* (1 0 1̄) Au₂PtBa₈ surface [C2/m]: ML-DFT-r2SCAN work function 2.3 eV
* (202̄1) Ru₃MnNb₂ surface [P6₃/mmc]: ML-DFT-r2SCAN work function 4.3 eV